Machine-learning estimates, not calculations

A P–Ca defect pair (P_Hf–Ca_Hf) in monoclinic HfO2 was studied in ML-HSE, where its pair binding energy (neutral defects, positive = bound) equals 3.81 eV.
Within ML-HSE, a Sc–Ag defect pair (Sc_Si–Ag_Si) in 4H-SiC is found to have a pair binding energy ((Ag_Si–Sc_Si)[2-] formed from Ag_Si[-] + Sc_Si[-], positive = bound) of -0.23 eV.